Learned estimates of DFT results for known or invented materials (not simulated directly):

When Ag2Sn3SbPt2Au6 in P1 is calculated with ML-r2SCAN meta-GGA, the interband part of Im ε(ω) at a photon energy of 3 eV is 11.1.

When Ga2Ag2MgBa in P-3m1 is calculated with ML-r2SCAN meta-GGA, the bulk modulus is 52 GPa.